{"formula": "MgHfAs2", "sg": "R-3m", "xc": "ML-r2SCAN", "ρλ along the most favorable axis [×10⁻¹⁶ Ω m²]": 47}
{"formula": "Ca2FeSr2", "sg": "P63/mcm", "xc": "ML-r2SCAN", "ρλ along the most favorable axis [×10⁻¹⁶ Ω m²]": 36}
{"formula": "SiNiAsIr7Rh2", "sg": "P4mm", "xc": "ML-r2SCAN", "ρλ along the most favorable axis [×10⁻¹⁶ Ω m²]": 9}
{"formula": "Hg2Li5Sn4", "sg": "R-3m", "xc": "ML-r2SCAN", "ρλ along the most favorable axis [×10⁻¹⁶ Ω m²]": 18}